Estimates for ideal, clean interfaces

surrogate r2SCAN+rVV10 run on AgMg(110)/Mo2C(111) (ζ-Fe2N type) (remark: this method has passed no lab check, and failed one on pairs that react) finished: ideal work of separation = 2.42 J/m^2
surrogate r2SCAN+rVV10 run on SiO2(110) [I-42d]/cubic CuI(110) interface finished: ideal work of separation = 0.65 J/m^2
surrogate r2SCAN+rVV10 run on AuZn(110)/Ti(0001) interface finished: ideal work of separation = 3.86 J/m^2
surrogate r2SCAN+rVV10 run on Imm2 Cu2SnTe3(121) on P63/mmc Zr(10-11) finished: ideal work of separation = 2.66 J/m^2
surrogate r2SCAN+rVV10 run on Au(111)/Ni3Si(100) interface finished: ideal work of separation = 3.5 J/m^2
surrogate r2SCAN+rVV10 run on Ta(110) on CdF2(110) (fluorite structure) (remark: this method failed a lab check: a work of adhesion's change between two substrates) finished: ideal work of separation = 2.68 J/m^2
surrogate r2SCAN+rVV10 run on Y(0001) on ReB2(11−20) (rhenium diboride structure) (remark: this method has passed no lab check, and failed one on pairs that react) finished: ideal work of separation = 3.95 J/m^2
surrogate r2SCAN+rVV10 run on Ca2SnO4(010)/RuSi(100) interface finished: ideal work of separation = 1.76 J/m^2
surrogate r2SCAN+rVV10 run on R-3m Ba3V2O8(0001) on P63/mmc AgCoO2(0001) finished: ideal work of separation = 1.27 J/m^2
surrogate r2SCAN+rVV10 run on Pd4S(100)/YPO4(110) interface (remark: this method failed a lab check: work of separation) finished: ideal work of separation = 0.84 J/m^2
surrogate r2SCAN+rVV10 run on Ag(110)/CaAg(111) interface finished: ideal work of separation = 1.72 J/m^2
surrogate r2SCAN+rVV10 run on BiF3(100)/tetragonal GeO2(100) interface finished: ideal work of separation = 0.83 J/m^2
surrogate r2SCAN+rVV10 run on CuSbS2(001)/Ba3In2O6(001) interface finished: ideal work of separation = 0.54 J/m^2
surrogate r2SCAN+rVV10 run on Ti2InN(0001)/B6P(0001) interface (remark: this method failed a lab check: work of separation) finished: ideal work of separation = 5.84 J/m^2
surrogate r2SCAN+rVV10 run on I-42d CuGaSe2(103) on I4/mmm Ba2ZnN2(110) finished: ideal work of separation = 0.96 J/m^2
surrogate r2SCAN+rVV10 run on WTe2(001)/V3B2(100) interface finished: ideal work of separation = 1.58 J/m^2
surrogate r2SCAN+rVV10 run on Al(111)/Li2SiO3(100) (lithium metasilicate type) (remark: this method failed a lab check: a work of adhesion's change between two substrates) finished: ideal work of separation = 0.47 J/m^2
surrogate r2SCAN+rVV10 run on In(001)/ZrS2(0001) interface (remark: this method failed a lab check: work of separation) finished: ideal work of separation = 0.5 J/m^2
surrogate r2SCAN+rVV10 run on ZnCl2(010)/CuInSe2(101) interface finished: ideal work of separation = 0.63 J/m^2
surrogate r2SCAN+rVV10 run on R-3c IrF3(10-14) on P2/c ScTaO4(110) finished: ideal work of separation = 2.66 J/m^2
surrogate r2SCAN+rVV10 run on LaNi2(111)/α-W(100) interface finished: ideal work of separation = 3.49 J/m^2
surrogate r2SCAN+rVV10 run on Pm-3m ThRh3(100) on Fm-3m SrO(100) (remark: this method failed a lab check: work of separation) finished: ideal work of separation = 1.47 J/m^2
surrogate r2SCAN+rVV10 run on GeS(001)/RbLuSe2(0001) interface finished: ideal work of separation = 0.34 J/m^2
surrogate r2SCAN+rVV10 run on NbGe2(10-10)/YOF(0001) interface (remark: this method failed a lab check: work of separation) finished: ideal work of separation = 0.76 J/m^2